Predictions of a model fitted to DFT for materials that may not exist (not simulated directly)

Within ML-r2SCAN+rVV10, bilayer ZnTeSe$_{3}$ (remark: this method failed a lab check) is found to have a work of separation of 0.322 J/m². The (010) face of NaZnAl$_{2}$N$_{3}$ in Pnnm, orthorhombic (from the bulk band edges) was studied in ML-r2SCAN, where its ionization potential equals 3.42 eV. Ba$_{0.7}$Ca$_{0.3}$O glass was studied in ML-r2SCAN (remark: a learned potential made the glass), where its static dielectric constant equals 17.0. Na$_{2}$TiTeSe$_{2}$ in C2/m, monoclinic was studied in ML-r2SCAN, where its hole mass equals 0.58 m_e.